Properties predicted by machine learning for known or invented materials

[ML-r²SCAN+rVV10] Ca2ZnSbF (space group Cm), 300 K: lattice thermal conductivity without isotope scattering = 1.8 W/(m·K)
[ML-HSE06] BeSi3As2 (space group Cmc2_1): estimated energy gap = 1.2 eV
[an ML model of a dielectric-dependent hybrid + spin-orbit coupling] PbZr0.25Ge0.75O3/AgNbO3 on LaGa0.75Sc0.25O3(001) (remark: this method failed a lab check): valence-band edge of PbZr0.25Ge0.75O3 above that of AgNbO3 = -0.1 eV
[ML-r²SCAN] Ti2ZrN3 (space group Immm), (130) surface plane: E_vac − EF = 2.4 eV